Calculated results with some random noise added

Within approximate hybrid DFT (HSE06), Ge on Ga's site next to a vacancy of Ga in beta-Ga2O3 (C2/m) (remark: v_Ga can rearrange into a lower defect) is found to have an association energy (E_F at the CBM, > 0 is attractive) of 1.55 eV.